Machine-learning estimates, not calculations

Calculations on a complex of magnesium replacing a zirconium atom and the hafnium vacancy in Hf0.5Zr0.5O2 in hafnia's polar orthorhombic form, with Hf and Zr in alternate (001) planes with estimated HSE06 (remark: shallow levels aren't counted) yield a (-2/-3) level measured from the valence band maximum of 2.04 eV.
Calculations on S on As's site next to interstitial vanadium (V, which isn't a vacancy) in zinc-blende GaAs (F-43m) with ML-predicted HSE06 (remark: shallow levels aren't counted) yield a transition level above valence band (+2/+1) of 0.72 eV.
Calculations on a nearest-neighbor pair of a Ge atom occupying a Be site and a Ca_Be substitution in wurtzite BeO with ML-estimated HSE06 (remark: shallow levels aren't counted) yield a location of ε(+2/0) above the valence band edge of 5.06 eV.
With ML-predicted HSE06, we obtain for a beryllium atom at an interstitial site beside calcium substituting for hafnium in monoclinic HfO2 (P21/c) (remark: shallow levels aren't counted) a thermodynamic 0/-2 level above the valence band of 4.9 eV.
Calculations on a defect pair of a vanadium interstitial and a substitutional Pd impurity in Si-I with surrogate HSE06 (remark: shallow levels aren't counted) yield a (0/-) thermodynamic transition level above the valence band edge of 0.93 eV.
Calculations on a single Ni atom replacing Zn paired with Ca occupying one Zn site at nearest-neighbour distance in zinc-blende ZnS with ML-HSE06 (remark: shallow levels aren't counted) yield a transition level for -1/-2 relative to the VBM of 3.11 eV.
With estimated HSE06, we obtain for As on C's site next to Bi on Si's site in 4H-SiC (remark: shallow levels aren't counted) a ε(+2/0) above the valence band maximum of 1.8 eV.
With ML-HSE06, we obtain for the V_Si defect next to the Mg-on-Si substitution in α-quartz SiO2 (remark: shallow levels aren't counted) a transition level for 0/-1 relative to the VBM of 2.92 eV.
Calculations on Sc on Al's site next to Zr on Al's site in wurtzite AlN with ML-estimated HSE06 (remark: shallow levels aren't counted) yield a transition level for +1/0 relative to the VBM of 4.26 eV.
With surrogate HSE, we obtain for a defect pair of an Al-for-Zn substitution and the vanadium interstitial in wurtzite ZnO (P6₃mc, #186) (remark: shallow levels aren't counted) a transition level above valence band (+4/+3) of 0.8 eV.
Calculations on the Hf-on-Ga substitution with O substituting for N as its nearest neighbour in wurtzite GaN (P63mc) with surrogate HSE06 (remark: shallow levels aren't counted) yield a +2/0 level relative to the VBM of 3.06 eV.
With ML-HSE06, we obtain for a complex of a Hf_Al substitution and a Fe atom at an interstitial site in corundum (Al2O3) (remark: shallow levels aren't counted) a transition level above valence band (0/-1) of 7.18 eV.